| Compound | Space group | Theory | ωp [eV] |
|---|---|---|---|
| Ti4Tl2Co4O9 | No. 115 | ML-r2SCAN | 1.82 |
| La2Ga3IrP4 | No. 115 | ML-r2SCAN | 3.76 |
| Mg2Rh3 | No. 63 | ML-r2SCAN | 3.90 |
| MoNi4P | Pm | ML-r2SCAN | 2.55 |